- TaVSe3 (P2/c): ML-r²SCAN+rVV10 (remark: without LO-TO splitting) highest optical phonon frequency at Γ 293 1/cm
- Ba2CaTe2F2 (P-4m2): ML-r²SCAN+rVV10 (remark: without LO-TO splitting) highest optical phonon frequency at Γ 273 1/cm